The (110) surface of LaRh4In6 (I-42m) was studied in an ML model of the study of adsorption in HSE06 (starting from r2SCAN+rVV10's structures), where its S adsorption energy (HSE06) equals -1.85 eV. Within ML-DFT (r2SCAN), Zr3CAl2 (P-62m, No. 189) is found to have a bulk modulus of 122 GPa. Within ML-r2SCAN+U, TiMnO3 (R3c) (at 300 K) is found to have a lattice contribution to thermal conductivity in the isotopically pure limit of 7.9 W/(m K). Ca2MgAl2Si3S12(001) (P-1, No. 2) (from the bulk band edges) was studied in ML-DFT (r2SCAN), where its ionisation energy equals 6.65 eV. the BaO(110)/Pb(111) interface was studied in ML-r2SCAN+rVV10 (remark: this method failed a lab check), where its reversible work per unit area to separate the interface into two free surfaces equals 0.84 J/m². Within ML-DFT (r2SCAN), MnTa4S8(0001) (P63/mmc, No. 194) is found to have a H adsorption energy (r2SCAN) of 0.03 eV. HfTlBi2Te6As2 (P-3m1, No. 164) was studied in ML-r2SCAN+rVV10, where its G equals 17.4 GPa. CuC2NH2Br (2L) was studied in ML-r2SCAN+rVV10 (remark: this method failed a lab check), where its energy per unit area required to separate the layers equals 0.269 J/m². 67.8ZnO–17In2O3–15.2MgO glass (mol%) was studied in ML-r2SCAN+rVV10 (remark: a learned potential made the glass), where its formation energy per atom equals -1.76 eV/atom. 50.3SrO–22.7La2O3–13.5WO3–13.5CaO glass (mol%) was studied in ML-r2SCAN+rVV10 (remark: a learned potential made the glass), where its formation energy per atom equals -3.23 eV/atom. K0.5Ag0.5NbO3/NaNbO3 (substrate: PrScO3(001)) was studied in an ML model of a dielectric-dependent hybrid with spin–orbit coupling (remark: this method failed a lab check), where its valence band lineup (K0.5Ag0.5NbO3 measured from NaNbO3) equals 0.22 eV. SrCoB(111) (P4/nmm, No. 129) was studied in ML-DFT (r2SCAN), where its work function equals 3.04 eV. Y6Sc20Zn5Ga9 (P4/mmm, No. 123) was studied in ML-r2SCAN+rVV10, where its G equals 48.6 GPa. Within ML-DFT (r2SCAN), a neutral missing S atom (v(S)) in Y4GaS3 (Pm-3m, No. 221) (S-rich) is found to have a formation enthalpy of 5.09 eV. The (110) surface of Co2VSi (Fm-3m) was studied in ML-DFT (r2SCAN), where its surface formation energy equals 2.32 J/m². Within ML-r2SCAN+rVV10 with HSE06 band edges, a NaMgAs(001) [P4/nmm]/SrTiO3(100) [Pm-3m] heterostructure is found to have a valence band lineup (NaMgAs measured from SrTiO3) of 2.69 eV. Within ML-DFT (r2SCAN), CuBe2Al4 (Cmcm, No. 63) is found to have a bulk modulus of 103 GPa. Hf2MoN3(001) (Immm, No. 71) was studied in ML-DFT (r2SCAN), where its H adsorption energy (r2SCAN) equals -0.49 eV. Ca6Zr5Pa2Ni3O23 (C2, No. 5) was studied in ML-r2SCAN+U, where its hole effective mass equals 17.8 m_e. Within ML-DFT (r2SCAN), Ni2Cu3 (R-3m, No. 166) is found to have a ΔEf of 0.05 eV/atom. 22Al2O3–41.5WO3–36.6SnO2 glass (mol%) was studied in ML-r2SCAN+rVV10 (remark: a learned potential made the glass), where its formation energy per atom equals -2.36 eV/atom. Within ML-HSE06+D3, Cs5Sm2Ag3Te15 (P1, No. 1) (remark: 4f levels left out) is found to have an estimated bandgap energy of 1.05 eV. Within ML-DFT (r2SCAN), Mg2Hf(ZrN2)N2 (P-3m1, No. 164) is found to have a r2SCAN electronic dielectric constant of 7.32. Sr8Se5S2 (I4/mmm, No. 139) was studied in ML-DFT (r2SCAN), where its estimated bandgap energy equals 0.00 eV.